formula	symmetry	theory	efficiency of an ideal solar cell 0.5 μm thick by direct absorption [%]
InAl₃S₆	Pc	ML-r2SCAN+rVV10 shifted to the HSE06 gap	0.3
KRbAg₂Te₂	P3m1	ML-r2SCAN+rVV10 shifted to the HSE06 gap	29.7
ScInBi₆O₁₂	Pmc2₁	ML-r2SCAN shifted to the HSE06 gap	2.4
K₂PdCl₆	Fm-3m	ML-r2SCAN+rVV10 shifted to the HSE06 gap	6.5
ZnGa₄ON₄	Cmc2₁	ML-r2SCAN shifted to the HSE06 gap	9.9
C₁₃H₉FO₄	P2₁	ML-r2SCAN+rVV10 shifted to the HSE06 gap	0.8
Ca3BeON2	P2/c	ML-r2SCAN shifted to the HSE06 gap	2.2
SrLaAuO₃	P2₁/m	ML-r2SCAN+rVV10 shifted to the HSE06 gap	0.7